These calculated values have been blurred a little, so none is exact

With approximate hybrid DFT (HSE06), we obtain for a N self-interstitial in wurtzite AlN a trap level Et − Ev (1+/0) of 1.93 eV. With approximate hybrid DFT (HSE06), we obtain for a pair made of a Nb dopant on a Hf site and the O vacancy in monoclinic HfO2 a trap level Et − Ev (1+/0) of 4.5 eV. With approximate hybrid DFT (HSE06), we obtain for Hf on Al's site next to N on O's site in alpha-Al2O3 [R-3c] a trap level Et − Ev (0/1-) of 6.97 eV. Calculations on a pair made of a Ti dopant on a Mg site and the O vacancy in B1 MgO with approximate hybrid DFT (HSE06) yield a trap level Et − Ev (0/1-) of 6.51 eV. With approximate hybrid DFT (HSE06), we obtain for a pair made of a P dopant on a N site and a Sc dopant on a Ga site in hexagonal GaN (remark: P_N–Sc_Ga(+6) can rearrange into a lower defect; P_N–Sc_Ga(+6) may not be converged) a trap level Et − Ev (6+/1+) of 0.1 eV.